Rough figures, taken from calculations and perturbed at random

{"compound": "β-gallium(III) oxide", "space_group": "C2/m", "system": "V_O-S_O complex", "method": "approximate hybrid DFT (HSE06)", "(4+/2+) charge transition level above the VBM [eV]": 1.04}
{"compound": "α-quartz SiO2", "space_group": "P3221", "system": "Hf on Si's site next to Mg on Si's site", "method": "approximate hybrid DFT (HSE06)", "remark": "the host may rearrange around Hf_Si–Mg_Si(0)", "(0/−) charge transition level above the VBM [eV]": 3.01}
{"compound": "aluminum nitride", "system": "N_i-Ga_Al complex", "method": "approximate hybrid DFT (HSE06)", "(2+/+) charge transition level above the VBM [eV]": 0.6}
{"compound": "monoclinic zirconium dioxide", "space_group": "P2_1/c", "system": "F_O-C_O complex", "method": "approximate hybrid DFT (HSE06)", "remark": "C_O–F_O(+7) may not be converged", "(7+/5+) charge transition level above the VBM [eV]": 2.18}
{"compound": "monoclinic hafnia", "system": "Sn_Hf-C_O complex", "method": "approximate hybrid DFT (HSE06)", "remark": "some electrons of C_O–Sn_Hf(-4) may be the host's own", "(2−/4−) charge transition level above the VBM [eV]": 5.54}
{"compound": "quartz-type germania", "system": "V_Ge center", "method": "approximate hybrid DFT (HSE06)", "remark": "v_Ge can rearrange into a lower defect", "(0/2−) charge transition level above the VBM [eV]": 3.22}
{"compound": "HZO", "space_group": "Pc", "system": "H_i-La_Hf complex, atomically ordered alloy", "method": "approximate hybrid DFT (HSE06)", "remark": "the host may rearrange around La_Hf–H_i(+2)", "(2+/+) charge transition level above the VBM [eV]": 0.39}
{"compound": "gallium(III) nitride", "system": "V_N-Al_Ga complex", "method": "approximate hybrid DFT (HSE06)", "(3+/+) charge transition level above the VBM [eV]": 0.51}